Machine-learning estimates for possibly hypothetical materials.

* amorphous Hf46Al27Ti27 oxide: ML-r²SCAN with HSE06's shift (remark: a learned potential made the glass; this method failed a lab check) estimated Tauc bandgap Eg 4.31 eV
* melt-quenched amorphous Hf0.84Sr0.16O1.84: ML-r²SCAN with HSE06's shift (remark: a learned potential made the glass; this method failed a lab check) estimated Tauc bandgap Eg 5.54 eV
* melt-quenched amorphous Ti0.54Mg0.36Nb0.1O1.69: ML-r²SCAN with HSE06's shift (remark: a learned potential made the glass; this method failed a lab check) estimated Tauc bandgap Eg 4.23 eV
* amorphous Ge45As11Se34Si10: ML-r²SCAN with HSE06's shift (remark: a learned potential made the glass; this method failed a lab check) estimated Tauc bandgap Eg 0.74 eV
* melt-quenched amorphous Si0.47Ag0.25S0.2Te0.08: ML-r²SCAN with HSE06's shift (remark: a learned potential made the glass; this method failed a lab check) estimated Tauc bandgap Eg 0.85 eV
* amorphous Ge12In8Se80: ML-r²SCAN with HSE06's shift (remark: a learned potential made the glass; this method failed a lab check) estimated Tauc bandgap Eg 1.51 eV
* melt-quenched amorphous Se0.49Ge0.27As0.16In0.08: ML-r²SCAN with HSE06's shift (remark: a learned potential made the glass; this method failed a lab check) estimated Tauc bandgap Eg 1.10 eV
* amorphous In14Si26S33Se27: ML-r²SCAN with HSE06's shift (remark: a learned potential made the glass; this method failed a lab check) estimated Tauc bandgap Eg 2.05 eV
* melt-quenched amorphous Ti0.78Sr0.22O1.78: ML-r²SCAN with HSE06's shift (remark: a learned potential made the glass; this method failed a lab check) estimated Tauc bandgap Eg 4.22 eV
* melt-quenched amorphous Hf0.84Nb0.16O2.08: ML-r²SCAN with HSE06's shift (remark: a learned potential made the glass; this method failed a lab check) estimated Tauc bandgap Eg 4.42 eV
* melt-quenched amorphous Si0.7Al0.17P0.13O1.98: ML-r²SCAN with HSE06's shift (remark: a learned potential made the glass; this method failed a lab check) estimated Tauc bandgap Eg 7.32 eV
* melt-quenched amorphous Ta0.72Zr0.15Te0.13O2.36: ML-r²SCAN with HSE06's shift (remark: a learned potential made the glass; this method failed a lab check) estimated Tauc bandgap Eg 4.47 eV
* melt-quenched amorphous Sn0.75W0.14Zn0.11O2.03: ML-r²SCAN with HSE06's shift (remark: a learned potential made the glass; this method failed a lab check) estimated Tauc bandgap Eg 3.01 eV
* melt-quenched amorphous Te0.55Sb0.18P0.14Ge0.13: ML-r²SCAN with HSE06's shift (remark: a learned potential made the glass; this method failed a lab check) estimated Tauc bandgap Eg 0.56 eV
* melt-quenched amorphous Te0.51Ge0.3Se0.12Sb0.07: ML-r²SCAN with HSE06's shift (remark: a learned potential made the glass; this method failed a lab check) estimated Tauc bandgap Eg 0.60 eV
* melt-quenched amorphous silicon magnesium zirconium boron oxynitride (Mg/(Si+Mg+Zr+B) = 0.18, Zr/(Si+Mg+Zr+B) = 0.09, B/(Si+Mg+Zr+B) = 0.07, N/(N+O) = 0.38): ML-r²SCAN with HSE06's shift (remark: a learned potential made the glass; this method failed a lab check) estimated Tauc bandgap Eg 4.18 eV